Properties predicted by machine learning for possibly hypothetical materials (not calculations):

When the Br–Al antisite pair in AlNSBr3 (space group P2_1/c, monoclinic) (charge: 0) is calculated with ML-DFT (r2SCAN), the E_f (close antisite pair) is 4.09 eV. We ran ML-DFT (r2SCAN) on the C–Ti antisite pair in MgTi4C2N3 (space group Immm, orthorhombic) (charge: 0) and found that its E_f (close antisite pair) is 9.66 eV. We ran ML-DFT (r2SCAN) on the Os–Ru antisite pair in Os3Ru2O10 (space group P-4m2, tetragonal) (charge: 0) and found that its E_f (close antisite pair) is 0.00 eV. When the La–Na antisite pair in double perovskite NaLaFeWO6 (charge: 0) is calculated with ML-r2SCAN+U, the E_f (close antisite pair) is 0.74 eV. We ran ML-DFT (r2SCAN) on Cd and Ca on each other's sites in Ca6Mg2Cd (space group P42/mnm) (charge: 0) and found that its E_f (close antisite pair) is 0.83 eV. We ran ML-DFT (r2SCAN) on Ru and Co on each other's sites in Mn4CoRu3 (space group Pmmm) (charge: 0) and found that its E_f (close antisite pair) is -0.13 eV. When the Cd–U antisite pair in Cd3UO6 (space group P2_1/c, monoclinic) (charge: 0) is calculated with ML-DFT (r2SCAN), the E_f (close antisite pair) is 3.57 eV. We ran ML-DFT (r2SCAN) on the S–Y antisite pair in YS (space group Fm-3m, cubic) (charge: 0) and found that its E_f (close antisite pair) is 10.07 eV. When the Be–Ag antisite pair in AgBe2GaTe4 (space group I-42m, tetragonal) (charge: 0) is calculated with ML-r2SCAN+rVV10, the E_f (close antisite pair) is 0.07 eV. When La and As on each other's sites in LaAs2 (space group Cmce) (charge: 0) is calculated with ML-r2SCAN+rVV10, the E_f (close antisite pair) is 3.47 eV. We ran ML-r2SCAN+U on Cu and Ca on each other's sites in Cu3CaO(PO4)2 (space group P21/c) (charge: 0) and found that its E_f (close antisite pair) is 1.86 eV. When the Pd–Fe antisite pair in InFe4Ni5PdPt5 (space group Cmm2, orthorhombic) (charge: 0) is calculated with ML-DFT (r2SCAN), the E_f (close antisite pair) is -0.05 eV. We ran ML-DFT (r2SCAN) on the Co–Rh antisite pair in CoRh2Ir8 (space group C2/m, monoclinic) (charge: 0) and found that its E_f (close antisite pair) is -0.11 eV. We ran ML-DFT (r2SCAN) on the Al–Ca antisite pair in Ca4Al3 (space group P4/m, tetragonal) (charge: 0) and found that its E_f (close antisite pair) is 1.66 eV. When Pr and Si on each other's sites in Pr2SiO5 (space group P21/c) (charge: 0) is calculated with ML-DFT (r2SCAN), the E_f (close antisite pair) is 5.30 eV. We ran ML-r2SCAN+rVV10 on the In–Mn antisite pair in AgMn2InTe4 (space group I-42m, tetragonal) (charge: 0) and found that its E_f (close antisite pair) is 0.22 eV.